| formula | method | remark | adhesion work (no more than twice the surface energy of the metal) [J/m²] |
|---|---|---|---|
| TiAl(101) on B2O3(01−11) (trigonal boria structure) | ML-r²SCAN+rVV10 | this method failed a lab check | 0.59 |
| Sb(0001) on Ta2O5(100) (B-type pentoxide structure) | ML-r²SCAN+rVV10 | this method failed a lab check | 0.321 |
| film of Mo(110) on HfSi(111) | ML-r²SCAN+rVV10 | this method failed a lab check | 4.30 |
| film of Ce(001) on Si-terminated La2SiO5(010) | ML-r²SCAN+rVV10 | this method failed a lab check | 1.30 |